Approximate values from a learned model for materials that may not exist (not calculations)

crystal, method, remark, estimated Tauc gap [eV]
"amorphous indium tin gallium tungsten oxide (Sn/(In+Sn+Ga+W) = 0.3, Ga/(In+Sn+Ga+W) = 0.25, W/(In+Sn+Ga+W) = 0.1)", ML-r²SCAN with HSE06's shift, a learned potential made the glass; this method failed a lab check, 3.03
amorphous In17S69Te14, ML-r²SCAN with HSE06's shift, a learned potential made the glass; this method failed a lab check, 1.26
amorphous Fe91Hf9 oxynitride with 43% N, ML-r²SCAN with HSE06's shift, a learned potential made the glass; this method failed a lab check, 2.97
amorphous zirconium barium tellurium oxide (Zr0.81Ba0.14Te0.05O1.86), ML-r²SCAN with HSE06's shift, a learned potential made the glass; this method failed a lab check, 4.81
"amorphous zirconium aluminum hafnium titanium oxide (Al/(Zr+Al+Hf+Ti) = 0.27, Hf/(Zr+Al+Hf+Ti) = 0.24, Ti/(Zr+Al+Hf+Ti) = 0.13)", ML-r²SCAN with HSE06's shift, a learned potential made the glass; this method failed a lab check, 4.44
amorphous silicon tungsten oxide (W/(Si+W) = 0.25), ML-r²SCAN with HSE06's shift, a learned potential made the glass; this method failed a lab check, 4.61
amorphous Co83Mn17 oxide, ML-r²SCAN with HSE06's shift, a learned potential made the glass; this method failed a lab check, 3.57
amorphous Bi64Si23Nb13 oxide, ML-r²SCAN with HSE06's shift, a learned potential made the glass; this method failed a lab check, 3.71
amorphous As3Te92S5, ML-r²SCAN with HSE06's shift, a learned potential made the glass; this method failed a lab check, 0.47
"a-HfAlON (36 at.% Hf, 3.1 at.% Al, 29.2 at.% O and 31.7 at.% N)", ML-r²SCAN with HSE06's shift, a learned potential made the glass; this method failed a lab check, 3.23
"a-Se-Ag-Sb (24 at.% Ag and 9 at.% Sb, balance Se)", ML-r²SCAN with HSE06's shift, a learned potential made the glass; this method failed a lab check, 0.71
amorphous Sn48Hf34Nb14Ba4 oxide, ML-r²SCAN with HSE06's shift, a learned potential made the glass; this method failed a lab check, 3.83